an a-Zr<sub>0.8</sub>Al<sub>0.2</sub>O<sub>1.38</sub>N<sub>0.35</sub> gate dielectric on 4H-SiC was studied in ML-r2SCAN with hybrid band edges (remark: a learned potential made the glass; this method failed a lab check), where its conduction band offset (barrier for electrons) equals 0.0 eV. The (121) surface of FeNi4 (space group I4/m) was studied in ML-RPBE, where its RPBE adsorption energy of N equals 0.1 eV. Within ML-r2SCAN, Cu4Au2Ga (space group Cmmm) is found to have a ħω_p of 6.6 eV. In0.0625Al0.125Ga0.8125As0.75P0.25/AlAs on Ge(110) was studied in ML-HSE06 with spin–orbit coupling (remark: this method failed a lab check), where its conduction-band edge of AlAs above that of In<sub>0.0625</sub>Al<sub>0.125</sub>Ga<sub>0.8125</sub>As<sub>0.75</sub>P<sub>0.25</sub> equals -0.1 eV. Mg4Pt5Sn6 (space group R-3) was studied in ML-r2SCAN, where its estimated band gap equals 0.0 eV. Neutral V<sub>O</sub> in molybdenum(VI) oxide (space group P-1) (O-rich) was studied in ML-r2SCAN, where its E<sub>form</sub> equals 2.7 eV. Within ML-r2SCAN+rVV10, amorphous As15Sb3Te58Se24 (remark: a learned potential made the glass) is found to have a mass density (ρ) of 5.3 g cm⁻³. Cs2HfGe3O9 (space group P2/m) was studied in ML-r2SCAN, where its direction-averaged phonon thermal conductivity of the isotopically pure crystal at room temperature from the Boltzmann transport equation with r2SCAN equals 1.6 W/m·K. Within ML-HSE06, Yb<sub>9</sub>Si<sub>14</sub>Au<sub>8</sub> (space group Cmmm) is found to have an estimated band gap of 0.0 eV. The (2-1-13) surface of Na<sub>8</sub>PtO<sub>6</sub> (space group R-3) (from the bulk band edges) was studied in ML-HSE06, where its IP equals 3.7 eV. Within ML-r2SCAN, BaAlGaAs<sub>2</sub>P<sub>2</sub>O<sub>14</sub> (space group P6<sub>3</sub>/m) (remark: without LO-TO splitting) is found to have a highest Γ-point phonon frequency of 1159 cm^-1. TlCa<sub>3</sub>InTe<sub>4</sub> (space group P4/nmm) was studied in ML-r2SCAN, where its shear modulus equals 19 GPa. Within ML-DD-r2SCANH with spin-orbit coupling, BeZnCdHgS<sub>4</sub> (space group P3m1) is found to have an estimated band gap of 2.4 eV. CaZr<sub>6</sub>FeN<sub>10</sub> (space group Cmce) was studied in ML-r2SCAN, where its estimated band gap equals 0.0 eV. Within ML-r2SCAN+rVV10 with HSE06 band edges, the Ir (111)–Nb<sub>2</sub>O<sub>5</sub> (110) interface is found to have an electron Schottky barrier of 1.5 eV. Within ML-r2SCAN+U, LiRaMoF<sub>6</sub> (space group P-31c) is found to have a shear modulus of 16 GPa. Within ML-r2SCAN, Ag<sub>4</sub>Sb<sub>2</sub>W<sub>2</sub>O<sub>11</sub> (space group I4/m) is found to have an effective mass of electrons of 1.4 m_0. Sc3Ta2Ni10Ru5C5 (space group Pmma) was studied in ML-r2SCAN (remark: without LO-TO splitting), where its highest Γ-point phonon frequency equals 809 cm^-1. the Cu (111)–TiSi (001) interface was studied in ML-r2SCAN+rVV10 (remark: this method failed a lab check), where its ideal work of separation equals 3.0 J/m2. Within ML-r2SCAN, the (111) surface of KLaSiO<sub>4</sub> (space group P2<sub>1</sub>/c) is found to have an IP of 5.0 eV. Within ML-HSE06, As<sub>Sn</sub> in Sn<sub>3</sub>As<sub>8</sub> (space group I2<sub>1</sub>3) (remark: further charges may be stable) is found to have a charge-state transition level (1+/0) referenced to the VBM of 0.8 eV. The (010) surface of GeLa2SeO6 (space group P21/c) (from the bulk band edges) was studied in ML-r2SCAN+U, where its IP equals 5.4 eV. Within ML-r2SCAN, a-HfO<sub>2</sub> covered by W<sub>3</sub>Cu (remark: a learned potential made the glass) is found to have a work of separation with slabs frozen at the interface geometry of 2.4 J/m2. Within ML-r2SCAN, quasi-harmonic to first order, Ca6Hf3Mg3Sc2N7 (space group C2/m) is found to have an average linear CTE at room temperature (r2SCAN) of 10 10⁻⁶/K. Neutral V<sub>As</sub> in AlIn<sub>8</sub>GaAs<sub>10</sub> (space group P-3m1) (As-rich) was studied in ML-r2SCAN, where its E<sub>form</sub> equals 1.8 eV. Within ML-r2SCAN+rVV10, CoPdSe<sub>4</sub> in bilayer form (remark: this method failed a lab check) is found to have a W<sub>sep</sub> of 0.65 J/m2. Ta<sub>4</sub>NiGe (space group P4/mcc) was studied in ML-r2SCAN, where its formation energy equals -0.3 eV atom⁻¹. TaAl<sub>3</sub> deposited on Si (110) was studied in ML-r2SCAN with HSE06 band edges (remark: this method failed a lab check), where its electron Schottky barrier equals 0.5 eV. The (112) surface of LuPd<sub>2</sub> (space group I4/mmm) was studied in ML-r2SCAN+rVV10, where its specific surface energy equals 1.7 J/m2. Zr deposited on AlGaN<sub>2</sub> (0001) was studied in ML-r2SCAN with HSE06 band edges (remark: this method failed a lab check), where its electron Schottky barrier equals 1.4 eV. Be<sub>i</sub> in AlInSbP (space group C2/m) (in the growth that favours it most) was studied in ML-r2SCAN with HSE06 band edges (remark: further charges may be stable), where its defect formation energy with E<sub>F</sub> halfway between the VBM and CBM equals 2.2 eV. Li<sub>2</sub>Ba<sub>5</sub>W<sub>2</sub>TeO<sub>15</sub> (space group P6<sub>3</sub>mc) was studied in ML-r2SCAN+U, where its shear modulus equals 46 GPa.